{"formula": "SrCo3V4O12", "sg": "P2/c", "xc": "ML-r2SCAN+U", "distance to the next conduction band of its spin [eV]": 0.01}
{"formula": "Mg2Ga3Ge", "sg": "P63/mmc", "xc": "ML-r2SCAN", "states at Fermi level [per eV per atom]": 0.324}
{"formula": "K2BrCl", "sg": "R-3m", "xc": "ML-r2SCAN+SOC", "conduction spin splitting coefficient α [eV Å]": 0.0000}
{"formula": "Mg2B8O15", "sg": "P-1", "xc": "ML-r2SCAN shifted to the HSE06 gap", "birefringence at 589 nm": 0.203}
{"formula": "Ac2Ga9Sn", "sg": "P4/mmm", "xc": "ML-r2SCAN", "interband ε2 (0.5 eV)": 125}
{"formula": "MoSeO", "sg": "P-3m1", "xc": "ML-r2SCAN+rVV10 shifted to the HSE06 gap", "refractive index at 589 nm (across c)": 4.68}
{"formula": "KIn(CN2)2", "sg": "Pbcn", "xc": "ML-r2SCAN", "hole density of states mass [m_e]": 4.7}
{"formula": "YPd5Th", "sg": "P4/mmm", "xc": "ML-r2SCAN", "absorption of a small sphere in water (400 to 700 nm) [μm²/μm³]": 8.94}